At the ML-r2SCAN+rVV10 level, melt-quenched amorphous Ga10Sb85Te5 (remark: a learned potential made the glass) shows a Young's modulus E of 33.7 GPa.

At the ML-HSE level, an O self-interstitial in Fe2MgO4 [Fd-3m, #227] (remark: further charges may be stable) shows a charge-state transition level (+1/0) referenced to the VBM of 0.82 eV.

According to ML-r2SCAN+rVV10, CaO (100) [Fm-3m] on a NbAs (101) [I41md] substrate (remark: this method failed a lab check) has a separation work of 0.99 J/m2.

According to ML-r²SCAN, the VSi2/AlGaN2 (10-10) interface has an areal energy density of the interface of 2.07 J/m2.

At the ML-r²SCAN level, Br dissolved in Ag at 700 K shows a grain boundary segregation free energy of -0.51 eV.

According to ML-r²SCAN, SnSiO3 [R-3, #148] has a heat of formation of -2.31 eV/atom.

According to ML-r²SCAN, W2ReIn12Cr9V3 [Pmmm, #47] has an ωp of 2.05 eV.

According to ML-r²SCAN, In9Pd2Ba [P6/mmm, #191] has a heat of formation of -0.35 eV/atom.

According to ML-r²SCAN, MgPd2In [Pnma] has a predicted band gap of 0.00 eV.

At the ML-HSE level, Rb3V3O6(BO3)2 [P31m] shows a predicted band gap of 4.01 eV.

At the ML-r²SCAN level, Zr2Ti2O (100) [C2/m, #12] shows a workfunction of 3.86 eV.

According to ML-r²SCAN, an isolated Sr solute atom in Sc [P63/mmc, #194] has an enthalpy of dissolution of the solute from its elemental form of 1.59 eV.